Q: What does ML-r²SCAN on a learned potential's paths give for Ba migration by the interstitial mechanism in BaTa(BeO4)2 [C2/m] (charge: 2, path: the easiest)?
A: The diffusion barrier is 1.16 eV.

Task: estimate the ML-r²SCAN+U on a learned potential's paths result for Mnᵢ migration in orthorhombic Nd₂Mn₂O₇ [Cmc2₁, no. 36] (ion charge: 2, path: the easiest).
Answer: diffusion barrier 1.49 eV

Task: estimate the ML-HSE06 on a learned potential's paths result for Sᵢ migration in rhombohedral LiSbS₂ [R3m, no. 160] (path: the easiest).
Answer: diffusion barrier 0.39 eV

Task: estimate the ML-r²SCAN on a learned potential's paths result for Ba vacancy (Vac_Ba) diffusion in tetragonal BaSr₃Hf₄O₁₂ [P4/mmm, no. 123] (ion charge: 2, path: the easiest).
Answer: diffusion barrier 4.36 eV

Task: estimate the ML-r²SCAN+rVV10 on a learned potential's paths result for Se vacancy (Vac_Se) diffusion in rhombohedral P₈Se₉ [R3̄m, no. 166] (path: the easiest).
Answer: diffusion barrier 1.05 eV

Q: What does ML-HSE06 on a learned potential's paths give for Tl vacancy (Va_Tl) diffusion in tetragonal Al₂Tl₃VMo₆O₂₄ [P4mm, no. 99] (ion charge: 1, path: the easiest)?
A: The diffusion barrier is 1.11 eV.

Task: estimate the ML-r²SCAN on a learned potential's paths result for Si migration by the vacancy mechanism in Be3Si9B36C [R3m] (path: the easiest).
Answer: diffusion barrier 1.80 eV

Task: estimate the ML-r²SCAN on a learned potential's paths result for Pdᵢ migration in orthorhombic Pd₆Cu₅Ag [Cmmm, no. 65] (path: the easiest).
Answer: diffusion barrier 0.33 eV

Task: estimate the ML-r²SCAN on a learned potential's paths result for Ni vacancy (Vac_Ni) diffusion in orthorhombic Al₂Zn₃InNi₈Rh₂ [Amm2, no. 38] (path: the easiest).
Answer: diffusion barrier 1.18 eV

Task: estimate the ML-r²SCAN+rVV10 on a learned potential's paths result for Agᵢ migration in orthorhombic Ag₂HgSnTe₄ [Pmn2₁, no. 31] (path: the easiest).
Answer: diffusion barrier 0.24 eV

Task: estimate the ML-HSE06 on a learned potential's paths result for O vacancy (Vac_O) diffusion in huntite-type erbium aluminium borate (ion charge: -2, path: the easiest).
Answer: diffusion barrier 1.03 eV

Task: estimate the ML-r²SCAN on a learned potential's paths result for Siᵢ migration in orthorhombic disodium metasilicate [Pnma, no. 62] (ion charge: 2, path: the easiest).
Answer: diffusion barrier 1.04 eV

Q: What does ML-r²SCAN on a learned potential's paths give for Ag vacancy (Vac_Ag) diffusion in orthorhombic silver metagermanate [Pnma, no. 62] (ion charge: 1, path: the easiest)?
A: The diffusion barrier is 0.23 eV.

Q: What does ML-r²SCAN on a learned potential's paths give for Ba vacancy (Vac_Ba) diffusion in cubic barium monoxide [Fm3̄m, no. 225] (ion charge: 2, path: the easiest)?
A: The diffusion barrier is 1.34 eV.

Task: estimate the ML-r²SCAN on a learned potential's paths result for Hoᵢ migration in tetragonal Y₅Ho₃C₄ [P4/mbm, no. 127] (path: the easiest).
Answer: diffusion barrier 0.75 eV

Q: What does ML-r²SCAN on a learned potential's paths give for As migration by the interstitial mechanism in YPdAs [P63/mmc] (path: the easiest)?
A: The diffusion barrier is 0.56 eV.